According to ML-r2SCAN shifted to the HSE06 gap, Cu1 Hf1 K1 Se3 [C222₁] has a refractive index at 589 nm of 3.09. At the ML-r2SCAN+rVV10 shifted to the HSE06 gap level, Na4 P2 Pd1 S8 [P1̄] shows a refractive index at 589 nm of 2.26. According to ML-r2SCAN shifted to the HSE06 gap, F23 Fr9 Pb1 Zn6 [P4/mbm] has a refractive index at 589 nm of 1.65. At the ML-r2SCAN shifted to the HSE06 gap level, B4 Ba1 Ca2 Li2 O10 [Ima2] shows a refractive index at 589 nm of 1.67.